# Approximate values from a learned model for materials that may not exist (not first-principles results)

| crystal | space group | theory | predicted band-gap energy [eV] |
|---|---|---|---|
| tetragonal Zn$_{4}$SbSe$_{2}$I | I$\bar{4}$2m | ML-HSE06 | 1.82 |
| Cs3N3Se10 | P-1 | ML-HSE06 | 2.02 |
| monoclinic WK$_{3}$N$_{3}$ | P2$_{1}$/c | an ML model of an optimally tuned hybrid with spin-orbit coupling | 3.62 |
| cubic Cr$_{2}$BaO$_{4}$ | Fd$\bar{3}$m | ML-HSE06 | 3.84 |
| orthorhombic C$_{10}$H$_{8}$Br$_{2}$CdN$_{2}$ | Pban | ML-HSE06 | 3.34 |
| monoclinic Ga$_{7}$BSe$_{20}$ | Cm | ML-G0W0 with spin-orbit coupling | 2.05 |
| rhombohedral Pd$_{3}$Cu$_{2}$ | R$\bar{3}$m | ML-HSE06 | 0.00 |
| Fe2SBr2 | Cmcm | ML-HSE06 | 2.41 |